Estimated by a model fitted to DFT

At the ML-predicted r2SCAN+rVV10 level, P6₃/mmc Ru(0001) on top of R-3m NaInSe₂(11-20) (remark: this method failed a lab check: work of separation) shows a work of separation of 2.09 J/m².
At the ML-predicted r2SCAN+rVV10 level, Ni(001) on NbSi2(11−21) (C40 structure) (remark: this method has passed no lab check, and failed one on pairs that react) shows a work of separation of 4.64 J/m².